However they are worded, all statements below give machine-learned estimates of the named method's results, not calculations or measurements. Some random noise has been added.

Next is a single zinc atom replacing Si at the interface between Hf (hcp) and Si(110) (remark: an idealized interface), where surrogate DFT (r2SCAN) puts the minimum segregation energy (interface minus semiconductor interior, at the most favourable site) at about -1.8 eV.
The surrogate DFT (r2SCAN) prediction for the interface segregation energy (lowest-energy interface site minus semiconductor bulk site) of Bi (arsenic type) on Si(001) with arsenic occupying one Si site at the interface (remark: an idealized interface) is -0.69 eV.
Density functional theory with surrogate DFT (r2SCAN) puts the interfacial segregation energy for the CoSi2/Ge(110) interface with a single carbon interstitial (remark: an idealized interface) at -1.8 eV.
As for an extra manganese atom between lattice sites at the junction of a-Hf0.6Mg0.4O1.6 and Si(001) (remark: an idealized interface; a learned potential made the glass), the segregation energy per atom (most stable interface position minus a position inside the semiconductor) with surrogate DFT (r2SCAN) comes out at -0.2 eV.
The surrogate hybrid DFT (HSE06) pair binding energy for neutral pair from neutral constituents (energy cost of separating the pair) for the (Sb_Ge + La_Ge) complex in diamond-cubic germanium is about 1.49 eV.
What does surrogate hybrid DFT (HSE06) give for the E_b for neutral defects (positive = bound) of an As-for-O substitution next to interstitial Al in monoclinic zirconium(IV) oxide (P21/c, monoclinic)? 2.8 eV.
We consider Si on Te's site next to Si on Te's site in ZnTe (F-43m), for which the surrogate hybrid DFT (HSE06) association energy for neutral defects (positive means attraction) is about 0.2 eV.
Within the surrogate DFT (r2SCAN) approximation, the relaxed film-substrate work of separation for the Sb(0001)-on-CoSi2(110) (fluorite type) interface carrying a sheet density of 6.7e14 hydrogen atoms per cm² (remark: not checked against measurements) takes the value 0.6 J/m^2.
Question: For Ba on Ge's site next to Nb on Si's site in zinc-blende SiGe (F-43m, an ordered alloy), what is the pairing energy for neutral defects (positive if bound) in surrogate hybrid DFT (HSE06)? Answer: 3.0 eV.
Surrogate hybrid DFT (HSE06) predicts the binding energy (positive if they attract) (between neutral defects) for a Zn–Au defect pair (Zn_Ge–Au_i) in zinc-blende GeSi (ordered alloy) to be 1.8 eV.
The value we adopt for the surrogate hybrid DFT (HSE06) binding energy of the complex (energy released on pairing) for neutral pair from neutral constituents of the S_{O}–Te_{O} pair in α-SnO (P4/nmm, No. 129) is 0.40 eV.
As for the Ru_i defect at the interface that Si(110) forms with IrSi (MnP type) (remark: an idealized interface), the bulk-to-interface segregation energy with surrogate DFT (r2SCAN) comes out at -2.7 eV.
Density functional theory with surrogate hybrid DFT (HSE06) puts the sequential binding energy (energy with which the preformed neutral cluster holds one further neutral interstitial) for a single chromium interstitial held at a vacancy with two Se on neighbouring lattice sites in Ge at about 2.38 eV.
Entry for the Mo_i defect held at a vacancy whose nearest neighbours include two In in diamond-cubic Ge (#227): surrogate hybrid DFT (HSE06) interstitial trapping energy (energy before capture minus energy after, neutral charge states throughout) = about 2.1 eV.
Q: What is the surrogate DFT (r2SCAN) segregation energy (negative when the best interface site is more stable than a site inside the semiconductor) for a-HfO2 on Ge(001) with antimony occupying one Ge site at the interface (remark: an idealized interface; a learned potential made the glass)? A: about -0.10 eV.
Surrogate hybrid DFT (HSE06) | the complex formed by the Hf interstitial and substitutional Ge in Si | E_bind (> 0 is attractive) for neutral defects | 0.2 eV
